crystal & space group & method & direction-averaged linear expansion coefficient α$_L$(300 K) computed with the r2SCAN functional [ppm/K] \\
\hline
Ni3MnCd2 & P3m1 & ML-r2SCAN, quasi-harmonic to first order & 15.3 \\